Properties predicted by machine learning for materials that may not exist (not first-principles results).

| Crystal | Symmetry | Functional | Birefringence |
|---|---|---|---|
| niobium copper oxide NbCu3O8 | Cm, no. 8 | ML-HSE06, on the structure from r2SCAN+U, of the electrons alone, at long wavelengths | 0.685 |
| Mg1 O14 Si2 Sr8 | C2, no. 5 | ML-r2SCAN and HSE06 | 0.023 |
| cobalt uranium sulfide Co2US6 | P-31m, no. 162 | ML-hybrid DFT (HSE06) | 1.037 |
| Ag3ScS3 | R-3 | ML-r2SCAN, of the electrons alone, at long wavelengths | 0.133 |
| K7V(SO4)6 | R-3 | ML-DFT (r2SCAN) | 0.013 |
| bismuth iron selenide BiFeSe3 | Pna21, no. 33 | ML-DFT (r2SCAN) | 0.410 |
| MgCdZn2O4 | P-1 | ML-DFT (r2SCAN) | 0.027 |
| Cl2 Hg3 O2 | P21/c, no. 14 | ML-DFT (r2SCAN) | 0.065 |